crystal  space group  case  theory  remark  result
O in Mo at 600 K  -  -  ML-r²SCAN  -  Gibbs free energy of grain boundary segregation -2.68 eV
Cs2TlNbS4  Fmm2  -  ML-r2SCAN+rVV10  -  conduction-band effective mass 1.67 mₑ
Ag3Ga7  Cm  -  ML-r²SCAN  -  estimated electronic band gap 0.00 eV
CuSi2P3  Cc  phosphorus-site nitrogen, in the growth limit that most favours this defect  ML-r2SCAN+rVV10 with HSE06 band edges  further charges may be stable  energy of defect formation with the Fermi level at the gap centre 1.65 eV
Co7Pd  Fm-3m  -  ML-PBEsol  -  intrinsic resistivity at 300 K 3.50 uOhm cm
P-3m1 Ag2F(01-11) on Fm-3m TaC(100)  -  -  ML-r2SCAN+rVV10  this method failed a lab check  interface separation energy 1.80 J m⁻²
Ti(10-10) on Ba3P4(010)  -  -  ML-r2SCAN+rVV10  this method failed a lab check  interface separation energy 2.64 J m⁻²
VHf5Si4 (120) surface  P4/m  -  ML-r²SCAN  -  electron work function 4.03 eV
non-crystalline Si0.69Al0.27Y0.04O1.85  -  -  ML-r2SCAN+rVV10  a learned potential made the glass  formation energy E_f -3.04 eV/atom
Mo3NiCu6NaO17  P-1  -  ML-r2SCAN+U  -  formation energy from the elements -1.36 eV/atom
interface of In0.4375Al0.5625As0.25P0.75 with InP, coherently strained to (001)-oriented GaAs  -  -  ML-HSE06 + SOC  this method failed a lab check  conduction band offset (InP relative to In0.4375Al0.5625As0.25P0.75) -0.34 eV
MnSb2Se4 (10-14) surface  R-3m  -  ML-r2SCAN+rVV10  -  IP 4.66 eV
MnSb2SiO6  P-1  -  ML-r²SCAN  -  hole effective mass 9.4 mₑ
Sn  I41/amd  dilute limit of Ti doping  ML-r²SCAN  -  E_sol relative to the pure solute element 0.63 eV
Ca3TiO5  C2/m  (20-1) surface, from the bulk band edges  ML-r²SCAN  -  IP 4.81 eV
Fe2Mg3Y2 (010) surface  Cmmm  -  ML-RPBE  -  H adsorption energy (RPBE) -0.31 eV
Ba solute in Co at 750 K  -  -  ML-r²SCAN  -  Gibbs free energy of grain boundary segregation -2.20 eV
CdCu2GeS4  Pmn21  sulfur-site nitrogen  ML-HSE06  further charges may be stable  (0/-1) charge transition level above the VBM 0.54 eV
CuS3(PO4)6  P1  -  ML-r2SCAN+U  without LO-TO splitting  highest-frequency Γ mode without LO–TO splitting 1441 cm⁻¹
PdY (102) surface  Pnma  -  ML-r2SCAN+rVV10  -  electron work function 3.30 eV
Cu3SiSeS3  Cm  -  ML-HSE06  -  estimated electronic band gap 0.00 eV
CaRb6F8  Fm-3m  -  ML-r²SCAN  -  estimated electronic band gap 6.29 eV
Ba2Si2Te12C3N  R-3m  -  ML-r²SCAN  -  ion-clamped dielectric constant (r²SCAN) 10.3
Cd8S7Se  F-43m  -  ML-r2SCAN and r2SCAN+rVV10  -  electronic contribution to the dielectric constant 5.62
Ac4N2Te3 (110) surface  C2/c  from the bulk band edges  ML-HSE06  -  IP 4.87 eV
U2Fe3IrP4  P-4m2  -  ML-r²SCAN  -  plasma frequency 1.87 eV
SnGa5As (001) surface  P4/mmm  -  ML-r²SCAN  -  electron work function 4.42 eV
MgBa2C6O6N6  R-3  magnesium-site cobalt  ML-r2SCAN with HSE06 band edges  further charges may be stable  (+1/0) charge transition level above the VBM 1.08 eV
Tb2CTe  P63/mmc  -  ML-HSE06  4f levels left out  estimated electronic band gap 0.00 eV
Cu5La5O13  P4/m  -  ML-r²SCAN  without LO-TO splitting  highest-frequency Γ mode without LO–TO splitting 598 cm⁻¹
non-crystalline silicon tantalum lanthanum oxynitride (Ta/(Si+Ta+La) = 0.16, La/(Si+Ta+La) = 0.16, N/(N+O) = 0.4)  -  -  ML-r²SCAN  a learned potential made the glass  energy of formation -2.23 eV/atom
MgTh3Li6P10 (10-1) surface  P-1  -  ML-r²SCAN  -  IP 3.76 eV